A fitted model's guesses for known or invented materials

ML-r2SCAN+rVV10 run on SrMgS2 [P-4m2] finished: hole mass = 1.22 m_e
ML-r2SCAN+rVV10 run on Cs₆O₅VBr [F4̄3m] finished: electron effective mass = 1.85 m_e
ML-r²SCAN run on Au₄Ir₃Ni₂La₅ [C2/m] finished: plasma frequency = 2.40 eV
ML-r2SCAN+rVV10 run on Pt(001) on Ta-ended TaN(10−12) (tungsten carbide structure) (remark: this method failed a lab check) finished: work of separation = 5.50 J/m²
ML-r2SCAN+rVV10 with HSE06 band edges run on CuZn(110)–MgGa₂O₄(001) interface finished: electron barrier = 1.69 eV
ML-HSE run on P2Se7 [P-1] finished: predicted band gap = 1.93 eV
ML-r2SCAN+rVV10 run on RbDyO₂(101̄4)/YNi₂(100) interface (remark: this method failed a lab check) finished: work of separation = 1.53 J/m²
ML-r2SCAN+rVV10 with HSE06 band edges run on PbI₂ monolayer on a Ti(112̄0) electrode (remark: this method failed a lab check) finished: electron barrier = 1.17 eV
ML-r2SCAN+rVV10 with HSE06 band edges run on Pnma Co2Si(001) on Fd-3m La2Hf2O7(110) (remark: this method failed a lab check) finished: electron barrier = 2.36 eV
an ML model of a dielectric-dependent hybrid + SOC run on β-(Al₀.₃₇₅Ga₀.₆₂₅)₂O₃/β-Al₀.₇₅In₀.₅Ga₀.₇₅O₃ heterostructure on a (001) β-Ga₂O₃ substrate (remark: this method failed a lab check) finished: electron barrier from the first layer into the second = -0.57 eV
ML-r²SCAN run on BaB4O4 [I4/mcm], (100) surface, from the bulk band edges finished: ionization potential = 4.27 eV
ML-r²SCAN run on Ir₄NiY₅ [P4/mmm] finished: resistivity at 300 K = 10.5 μΩ cm
an ML model of the study of adsorption in HSE06 (starting from r2SCAN's structures) run on GaFe₃Ti₂ [R3̄m], (0001) face finished: adsorption energy of CO by HSE06 = -2.26 eV
ML-r2SCAN+rVV10 run on Sn₂Ge₂ClF₇ [C2] finished: formation energy = -2.17 eV/atom
ML-HSE run on Cu2ZnSiSe2S2 [C2], Sb on Se's site (remark: further charges may be stable) finished: transition level above valence band (0/-1) = 1.01 eV
ML-r²SCAN run on YHfO₄ [Cmmm] finished: hole mass = 2.01 m_e
ML-HSE06 + SOC run on In₀.₃₇₅Al₀.₂₅Ga₀.₃₇₅As₀.₁₈₇₅Sb₀.₈₁₂₅/In₀.₆₈₇₅Ga₀.₃₁₂₅As₀.₄₃₇₅Sb₀.₅₆₂₅ heterostructure on a (001) AlAs₀.₅₅Sb₀.₄₅ substrate (remark: this method failed a lab check) finished: electron barrier from the first layer into the second = -0.53 eV
ML-r²SCAN run on Ge₃As₅ [C2/m], temperature: 300 finished: mean lattice thermal conductivity with one isotope of each element at 300 K by the Boltzmann equation in r2SCAN = 12.4 W/(m K)
ML-HSE06 + SOC run on ZnCdTe (Zn fraction 0.1875)/HgMgTe (Hg fraction 0.5625) heterostructure on a (001) Zn₀.₁₂₅Cd₀.₈₇₅Te substrate (remark: this method failed a lab check) finished: electron barrier from the first layer into the second = -0.35 eV
ML-r2SCAN+rVV10 run on MgP₂ [C2/m] finished: predicted band gap = 0.22 eV
ML-r2SCAN with HSE06's shift run on amorphous Si62Al38 oxynitride with 5% N (remark: a learned potential made the glass; this method failed a lab check) finished: predicted Tauc gap = 6.26 eV
ML-r2SCAN+rVV10 run on Bi₂Se₂S [R3̄m], neutral sulfur vacancy defect, S-rich regime finished: formation energy = 2.20 eV
ML-HSE run on WHgSe₂ [P4̄2₁c] finished: predicted band gap = 0.84 eV
an ML model of the study of adsorption in HSE06+D4 (starting from r2SCAN's structures) run on Tl₂Sc₂BaO [P4/mmm], (1 1 5) face finished: adsorption energy of H by HSE06+D4 = -0.87 eV
ML-r2SCAN+rVV10 run on Ti6O2Ge [P42/mnm] finished: predicted band gap = 0.00 eV
ML-HSE06 + SOC run on AlAsSb (Sb fraction 0.5)/AlAs heterostructure on a (110) GaSb substrate (remark: this method failed a lab check) finished: electron barrier from the first layer into the second = -0.40 eV
ML-r2SCAN+rVV10 run on MnSb₂S₄ [C2/m] finished: electron effective mass = 0.48 m_e
ML-r2SCAN+rVV10 run on P213 RuSi(100) on Fd-3m Si(110), fit 2 (remark: this method failed a lab check) finished: work of separation = 2.94 J/m²
ML-r2SCAN+rVV10 with HSE06 band edges run on Fd-3m Ge(111) on R-3m KPrS2(10-14) (remark: 4f levels left out) finished: valence offset (film less substrate) = 2.19 eV
ML-r²SCAN run on CaLa₃Ni₁₅As₈Pd₅ [P1] finished: formation energy = -0.58 eV/atom
ML-r2SCAN+rVV10 run on SnS₂ monolayer on a Ca₂N electrode finished: unrelaxed work of separation = 2.87 J/m²
ML-r²SCAN run on Nb₂Ba₄O₉ [P6₃/mcm] finished: bulk modulus = 81 GPa